Crystal; Space group; Functional; Vibrational Helmholtz free energy at 200 K [meV per atom]
Cs2NaMnBr6; Pm; ML-r2SCAN+U+rVV10; -27.1
Ca2BiAuSe2S3; Pmmn; ML-r2SCAN+rVV10; 2.3
NbNiAgTe3Se; #82; ML-r2SCAN+rVV10; -8.2
CsZn2F5; #63; ML-DFT (r2SCAN); 20.2
BaCu9Al4; I4/mcm; ML-DFT (r2SCAN); 11.7
LaGaO3; Pmc21; ML-DFT (r2SCAN); 46.2
Pd2Er2O7; Fd-3m; ML-DFT (r2SCAN); 59.7
LaCl3; Cmcm; ML-r2SCAN+rVV10; 4.9
Mg3Ga8Al2Sn3P16; Pmn21; ML-DFT (r2SCAN); 30.0
ScInO3; #161; ML-DFT (r2SCAN); 54.5
Rb2Nb6SrCl18; #148; ML-r2SCAN+U; 10.2
Hg2As2O7; #198; ML-DFT (r2SCAN); 48.2
Mg2PdO4; #74; ML-DFT (r2SCAN); 70.1
Ca2Ir5B4; #69; ML-DFT (r2SCAN); 36.4
MgMnGe; #129; ML-r2SCAN+rVV10; 15.2
Sr2MgBiAs; #36; ML-r2SCAN+rVV10; -9.6
KEuBeF6; P21/m; ML-DFT (r2SCAN); 39.4
RbMgI3; Pnma; ML-r2SCAN+rVV10; -28.8
Fr3NbF10; Cmcm; ML-DFT (r2SCAN); 9.3
SrScOTe; #129; ML-DFT (r2SCAN); 11.9
Sr7MoSe4O20; #15; ML-DFT (r2SCAN); 46.3
Rb2Y3Np3NiPdO18; P1; ML-DFT (r2SCAN); 43.5
BeIn2S4; I-4; ML-r2SCAN+rVV10; 27.4
SrNd2NiO5; Fddd; ML-r2SCAN+U; 34.6
CsSc2Cr3S8; #176; ML-r2SCAN+rVV10; 25.5
Sr6HoSc(BO3)6; #148; ML-DFT (r2SCAN); 75.7
BaFeB3O7; Cmme; ML-DFT (r2SCAN); 97.0
BeCdSi2As4; I-4; ML-DFT (r2SCAN); 26.4
magnesium diboride; #191; ML-DFT (r2SCAN); 86.3
K3Lu5Mn10H6; #193; ML-DFT (r2SCAN); 35.1
Sr2ZnMnTe2Se2; #156; ML-DFT (r2SCAN); -13.1
Mg2Sr3O8; #12; ML-r2SCAN+U; 46.5